Approximate values from a learned model.

ML-r2SCAN predicts that the (211) surface of Zn3Ge4As3 in Im-3m has a surface energy per unit area of 0.44 J/m^2. ML-r²SCAN+U predicts that the (10-10) surface of K3 Ni2 O6 Sb1 in P6322, #182 has a surface energy per unit area of 0.66 J/m^2. ML-r²SCAN+rVV10 predicts that the (1 0 0) surface of Ba2 Ga2 P4 Sr1 in C2/m, #12 has a surface energy per unit area of 0.73 J/m^2. ML-r2SCAN predicts that the (0001) surface of PbSnTeO6 in P63cm has a surface energy per unit area of 0.45 J/m^2. ML-r2SCAN gives the (3 2 1) surface of ordered RbP0.25Sb0.75 in Im-3m, #229 a surface energy per unit area of 0.20 J/m^2. ML-r2SCAN predicts that the (1 1 4) surface of Al2 Pt3 Ru1 in I-42d, #122 has a surface energy per unit area of 1.97 J/m^2. ML-r²SCAN+rVV10 predicts that the (2 1 1) surface of Cl2 Co1 in Pnnm, #58 has a surface energy per unit area of 0.39 J/m^2. ML-r2SCAN predicts that the (312) surface of Sc3Ru4Si in P4/mmm has a surface energy per unit area of 2.14 J/m^2. ML-r²SCAN+rVV10 gives the (0001) surface of As1 Cl6 Mg1 Rb1 in P312, #149 a surface energy per unit area of 0.20 J/m^2. ML-r²SCAN+D4 predicts that the (0 0 1) surface of S1 Sb2 in Pmmn, #59 has a surface energy per unit area of 0.16 J/m^2. ML-r2SCAN gives the (0110) surface of Sr2CuAu in P21/m a surface energy per unit area of 0.56 J/m^2. ML-r2SCAN predicts that the (2 0 1) surface of Br4 Rb2 Sr1 in Pbam, #55 has a surface energy per unit area of 0.18 J/m^2.